Within ML-r2SCAN+rVV10 with HSE06 band edges, La<sub>Ba</sub> in barium selenide (BaSe) (No. 155) (remark: further charges may be stable) is found to have a transition level above valence band (+1/0) of 2.7 eV.